# Values estimated by a neural network for materials that may not exist (not first-principles results)

Compound	Space group	Theory	Shear modulus μ [GPa]
Ba3 Ga3 La2 O12 Y1	R-3m	ML-r²SCAN+U	56
ZnCoPtSe3	P3m1	ML-DFT (r2SCAN)	29
Cu3 Ge1 Te2	P6_3/mmc	ML-r²SCAN+rVV10	17
CrC	P63/mmc	ML-DFT (r2SCAN)	224